About these data: all values are estimated by a machine-learned model of the named method and are neither calculated nor measured. Some random noise has been added.

Based on ML-r2SCAN, the interface segregation energy (lowest-energy interface site minus semiconductor bulk site) for the amorphous HfO2/Ge(001) interface with the Ti interstitial (remark: an idealized interface; a learned potential made the glass) is estimated at about -4.37 eV.
For the interfacial dopant segregation energy of the Ti_i defect at the amorphous La0.9Ga0.1O1.5/SiGe(001) interface (remark: an idealized interface; a learned potential made the glass), ML-r2SCAN yields about -4.46 eV.
The dopant segregation energy (best interface site relative to the semiconductor interior, negative if the interface is preferred) obtained with ML-r2SCAN for an extra F atom between lattice sites at the interface that Si(001) forms with amorphous Sc0.9Hf0.1O1.55 (remark: an idealized interface; a learned potential made the glass) is -1.36 eV.
Applied to the W (bcc)/Ge(001) interface with interstitial Cr (remark: an idealized interface), ML-r2SCAN gives the segregation energy (energy change on moving the dopant from inside the semiconductor to its most stable interface site) as -2.5 eV.
Property: segregation energy; system: the Nb interstitial at the interface between YRh (relaxed from COD 2310893) and Si(111) (remark: an idealized interface); ML-r2SCAN value: -2.8 eV.
The ML-r2SCAN segregation energy (minimum dopant energy over interface sites minus its energy within the semiconductor) for the Sn_Si substitutional defect at the interface of Si(110) with an overlayer of Al (remark: an idealized interface) is about -0.4 eV.
